ML estimates for known or invented materials (not first-principles results).

Crystal  Space group  Case  Functional  Remark  Result
MoGe2(001) on ZnTe(110)  -  -  ML-r²SCAN+rVV10  this method failed a lab check  work of separation 1.33 J/m²
film of AlGaN2(110) [wurtzite (10-10)] on BaSe3(100), coincidence cell 4  -  -  ML-r²SCAN+rVV10 with HSE06 band edges  -  valence offset (film less substrate) -1.19 eV
Nb3Al on amorphous HfO2 with 2 O/nm² between them  -  -  ML-r2SCAN  a learned potential made the glass; this method failed a lab check  effective work function 3.87 eV
AlGaAs (18.75% Al)/CdMgS (18.75% Cd) heterostructure, pseudomorphic on GaAs(110)  -  -  ML-HSE06+SOC  this method failed a lab check  hole barrier from the first layer into the second 2.28 eV
MgAg(100) on Ta2Ni(101)  -  -  ML-r²SCAN+rVV10  this method failed a lab check  work of separation 3.23 J/m²
Mn2Cr3Al4  No. 139  -  ML-r²SCAN, quasi-harmonic to first order  -  mean linear thermal expansion at 300 K by r2SCAN 13.8 10⁻⁶/K
Ba3CuGa2  No. 15  -  ML-r2SCAN  -  estimated band gap 0.00 eV
Li2MgGeO4  No. 7  Mg antisite on the Li site  ML-r²SCAN with HSE06 band edges  further charges may be stable  transition level above valence band (+1/0) 5.34 eV
Ba2CoAs2  No. 72  pair of Ba_Co and Co_Ba antisite defects, charge: 0  ML-r²SCAN+rVV10  -  energy to exchange two nearby atoms 3.86 eV
CuMg2O3  P21/c  -  ML-r²SCAN+U+rVV10  -  shear modulus 104 GPa
Li2HfAs2  P-3m1  -  ML-r2SCAN  -  energy of formation -0.97 eV per atom
Ba7Ga13Sn3Pd6  P4/mmm  -  ML-r2SCAN  -  estimated band gap 0.00 eV
TiNi9Al2  No. 123  -  ML-r2SCAN  -  plasma frequency 2.91 eV
Re3MnIr  No. 166  -  ML-r2SCAN  -  estimated band gap 0.00 eV
InGaSb (31.25% In)/AlGaSb (62.5% Al) heterostructure, pseudomorphic on GaSb(001)  -  -  ML-HSE06+SOC  this method failed a lab check  hole barrier from the first layer into the second 0.38 eV
InFe2Ge2Mo  No. 6  neutral Mo-site vacancy, molybdenum-rich environment  ML-r2SCAN  -  defect formation energy 1.10 eV
β-(In0.125Ga0.875)2O3/β-(Al0.75Ga0.25)2O3 heterostructure, pseudomorphic on β-Ga2O3(−201)  -  -  an ML model of a dielectric-dependent hybrid+SOC  this method failed a lab check  electron barrier from the first layer into the second 1.24 eV
Pd(001)/ThO2(111) interface  -  -  ML-r²SCAN+rVV10 with HSE06 band edges  -  electron barrier 3.06 eV
Zn  Im-3m  dilute Ga solute  ML-r2SCAN  -  heat of solution from its element 0.19 eV
Ag2MgGeS4  No. 82  Ge antisite on the Mg site  ML-r²SCAN with HSE06 band edges  further charges may be stable  transition level above valence band (+1/0) 1.11 eV
NaCa3FeO6  No. 167  -  ML-r²SCAN+U  -  hole mass 4.1 m_e
KMg(CO3)F  No. 188  -  ML-r2SCAN  -  bulk modulus 67 GPa
NaLiZnTe2  No. 10  -  ML-r²SCAN and r²SCAN+rVV10  -  static permittivity 11.3
Ru(0001)/MgSiN2(010) interface  -  -  ML-r²SCAN+rVV10 with HSE06 band edges  -  electron barrier 2.98 eV